# Learned estimates of DFT results for real and hypothetical materials (not calculations)

We ran ML-r2SCAN meta-GGA on a-Sn–In–Ga–O (15.5 at.% Sn, 13.7 at.% In, 7.7 at.% Ga and 63.1 at.% O) (remark: a learned potential made the glass) and found that its static dielectric constant is 14.8.
We ran ML-HSE06 hybrid DFT on Ag on Hg's site in Li2HgGeSe4 (P-42m) (remark: further charges may be stable) and found that its transition level above valence band (+1/0) is 0.16 eV.
We ran ML-r2SCAN meta-GGA on the (101) surface of TaCuSi (I4/mmm) and found that its work function is 4.60 eV.
We ran ML-r2SCAN with HSE06 band edges on interstitial H in Si (Fd-3m) (remark: further charges may be stable) and found that its transition level above valence band (+1/0) is 0.76 eV.
We ran ML-r2SCAN meta-GGA on Sc6Ti12Cr6PbO44 (#36) and found that its bulk modulus is 183 GPa.
When Mn on Mg's site in Mg2GeSe4 (Pnma) is calculated with ML-HSE06 hybrid DFT (remark: further charges may be stable), the transition level above valence band (+1/0) is 0.24 eV.
When C7H16Si9N (#9) is calculated with ML-HSE06 hybrid DFT, the predicted band gap is 4.30 eV.
When YAg2InS4 (yttrium silver indium sulfide) (#74) is calculated with ML-r2SCAN meta-GGA, the hole mass is 0.55 m_e.
We ran ML-r2SCAN+rVV10 on the 1L BiOBr/NbC(100) interface and found that its unrelaxed work of separation is 0.45 J/m².
When Mn3Tl2Te3Cl20 (P1) is calculated with ML-r2SCAN+rVV10, the predicted band gap is 1.03 eV.
When ScSbS3 (P21/m) is calculated with ML-r2SCAN meta-GGA, the electron effective mass is 0.86 electron masses.
When the (100) surface plane of Pb5Pt8 intermetallic (#216) is calculated with ML-RPBE, the adsorption energy of H by RPBE is -0.44 eV.